crystal	space group	functional	remark	result
amorphous Al53B47 oxynitride with 23% N	-	ML-r2SCAN+rVV10	a learned potential made the glass	elastic modulus (E) 123 GPa
InAlAs (In fraction 0.1875)/In0.1875Al0.1875Ga0.625P heterostructure on Ge(110)	-	ML-HSE06 + spin-orbit coupling	this method failed a lab check	valence band offset ΔEv (positive if lower in In0.1875Al0.1875Ga0.625P) 0.16 eV
Ir4Ti5V (001)	C2/m	ML-DFT (r2SCAN)	-	WF 3.82 eV
amorphous Ni45Bi38B17 oxide	-	ML-r2SCAN+rVV10	a learned potential made the glass	density 7.09 g/cm3
Ti5Si3(10−10) covered by RuAl(110)	-	ML-r2SCAN+rVV10	this method failed a lab check	work of separation (WoS) 4.34 J/m2
Cu2NiS3 (010)	Imm2	ML-RPBE	-	Ead of O using RPBE 1.79 eV
NbSe (21-31)	P-6m2	ML-DFT (r2SCAN)	-	specific surface energy 0.81 J/m2
a-Zn–Hf–O (42.2 at.% Zn, 5.2 at.% Hf and 52.6 at.% O)	-	ML-DFT (r2SCAN)	a learned potential made the glass	static dielectric constant 13.7